amorphous SiO2/HfO2 with an oxide layer of 50% Ti and 50% Sn
functional: ML-r2SCAN
remark: a learned potential made the glass; this method failed a lab check; the HfO2 is largely crystalline
threshold voltage shift ΔVth: -0.12 V